ML estimates for possibly hypothetical materials:

[ML-r2SCAN+rVV10] orthorhombic C4H3N3O4Zn (Pca21): electron effective mass m* = 9 m_0
[ML-DFT (r2SCAN)] orthorhombic S15SeSrZn15 (Pmc21): electron effective mass m* = 0.22 m_0
[ML-DFT (r2SCAN)] monoclinic Br3F5O10V2 (C2): directionally averaged lattice thermal conductivity κl at room temperature for a monoisotopic composition (Peierls–Boltzmann equation, r2SCAN) = 1.0 W/(m·K)
[ML-DFT (r2SCAN)] Hf5ZnTeIr (P4/mmm), (001) surface: WF = 4.0 eV